Estimates only: a machine-learned model predicted what each named method would give, and no value below is a calculation or measurement. Some random noise has been added.

ML-HSE06 | substitutional Bi on the O site and one Pd atom in an interstitial position side by side in TiO2 (P42/mnm) (remark: all defects neutral) | pairwise binding energy | 2.4 eV
Note on an empty N lattice site directly beside one Hf atom in place of a host Ga atom in GaN: complex binding energy (sum of the two neutral formation energies minus that of the neutral pair) with ML-HSE06 is 1.65 eV.
With exchange and correlation described by ML-HSE06, the defect-pair binding energy for substitutional Pt on the Ti site and the Sb_O substitutional defect in adjacent positions in the tetragonal SrTiO3 lattice (remark: all defects neutral) is 1.46 eV.
Property: pairing energy (isolated neutral defects minus neutral pair, positive if bound); system: a defect pair in MgO (Fm-3m) with a single As atom replacing Mg next to Bi occupying one Mg site; ML-HSE06 value: about 1.4 eV.
Note that the ML-HSE06 pair binding strength (energy by which the neutral pair lies below its separate neutral constituents) for the nearest-neighbour configuration of the Zr_i defect and an extra Cu atom between lattice sites in litharge-type SnO is about 0.5 eV.
Within the ML-HSE06 approximation, the association energy (energy released on pairing, with all species neutral) for interstitial Co in the first coordination shell of Sb at a site normally held by Zn in zinc-blende ZnS takes the value about 2.02 eV.
The ML-HSE06 functional places the binding energy (neutral pair relative to its separate neutral parts, positive if bound) for the Nb interstitial next to one Te atom in place of a host N atom in β-Si3N4 at -0.1 eV.
Within ML-HSE06, the neutral complex binding energy for the O adatom and P at a site normally held by Se on neighbouring sites in monolayer MoSe2 comes to 2.7 eV.
ML-HSE06 predicts the neutral-pair binding energy for the Ge_In substitutional defect immediately neighbouring the H interstitial in crystalline InGaZnO4, with Ga and Zn ordered in rows to be 0.4 eV.
Checked the ML-HSE06 defect-pair binding energy (all species neutral, positive for attraction) for S at a site normally held by O and Bi at a site normally held by O side by side in hexagonal La2O3 and got -0.50 eV.
Turning to GaN containing a single Ru interstitial and Ag at an interstitial site as nearest neighbours (remark: all defects neutral), the ML-HSE06 binding energy amounts to 1.53 eV.
